Surrogate-model predictions

According to ML-HSE, a Cd–Na defect pair (CdZn–NaZn) in zincite (zinc oxide) has a binding energy (isolated defects minus complex) for Cd$_{Zn}$ (q = 0) + Na$_{Zn}$ (q = -1) → (Cd$_{Zn}$–Na$_{Zn}$) (q = -1) of -0.01 eV.
According to ML-estimated HSE, a La–P defect pair (LaHf–PO) in hafnium oxide [Pca2$_1$] has a binding energy (isolated defects minus complex) for La$_{Hf}$ (q = -1) + P$_{O}$ (q = +5) → (La$_{Hf}$–P$_{O}$) (q = +4) of 1.39 eV.
At the ML-predicted HSE level, a Na–Na defect pair (Na$_{i}$–Na$_{i}$) in bromellite (beryllium oxide) shows a binding energy (isolated defects minus complex) for Na$_{i}$ (q = +1) + Na$_{i}$ (q = +1) → (Na$_{i}$–Na$_{i}$) (q = +2) of -0.71 eV.
According to estimated HSE, a Li–vacancy defect pair (LiGa–VGa) in β-gallium oxide has a binding energy (isolated defects minus complex) for Li$_{Ga}$ (q = +1) + V$_{Ga}$ (q = +1) → (Li$_{Ga}$–V$_{Ga}$) (q = +2) of 1.03 eV.
According to ML-estimated HSE, Ag on Zn's site next to interstitial Co in zinc-blende ZnS [F-43m] has a binding energy (isolated defects minus complex) for Ag$_{Zn}$ (q = -1) + Co$_{i}$ (q = +2) → (Ag$_{Zn}$–Co$_{i}$) (q = +1) of 1.18 eV.
According to estimated HSE, a Ga–C defect pair (Ga$_{O}$–C$_{i}$) in m-zirconia has a binding energy (isolated defects minus complex) for Ga$_{O}$ (q = 0) + C$_{i}$ (q = +1) → (Ga$_{O}$–C$_{i}$) (q = +1) of 2.06 eV.
At the ML-predicted HSE level, a Ga–Mn defect pair (Ga$_{Mg}$–Mn$_{i}$) in rocksalt magnesium oxide shows a binding energy (isolated defects minus complex) for Ga$_{Mg}$ (q = +1) + Mn$_{i}$ (q = +3) → (Ga$_{Mg}$–Mn$_{i}$) (q = +4) of -1.01 eV.
At the estimated HSE level, a C–Zr defect pair (CCu–ZrCu) in cuprous oxide [Pn-3m] shows a binding energy (isolated defects minus complex) for n-type limit, E$_F$ = E$_c$ of 0.86 eV.
According to ML-estimated HSE, P on Ge's site next to interstitial C in α-quartz GeO2 [P3121] has a binding energy (isolated defects minus complex) for P$_{Ge}$ (q = +1) + C$_{i}$ (q = -2) → (P$_{Ge}$–C$_{i}$) (q = -1) of 2.62 eV.
At the estimated HSE level, a vacancy of W next to interstitial Mn in 2H-WS2 [P63/mmc] shows a binding energy (isolated defects minus complex) for V$_{W}$ (q = -1) + Mn$_{i}$ (q = +1) → (V$_{W}$–Mn$_{i}$) (q = 0) of 2.97 eV.
At the surrogate HSE level, Au on C's site next to Br on Si's site in 3C-SiC [F-43m] shows a binding energy (isolated defects minus complex) for Au$_{C}$ (q = -1) + Br$_{Si}$ (q = +1) → (Au$_{C}$–Br$_{Si}$) (q = 0) of 3.06 eV.
According to ML-HSE, a Ca–Sb defect pair (CaIn–SbIn) in bixbyite indium oxide [Ia-3] has a binding energy (isolated defects minus complex) for Ca$_{In}$ (q = -1) + Sb$_{In}$ (q = +2) → (Ca$_{In}$–Sb$_{In}$) (q = +1) of 0.93 eV.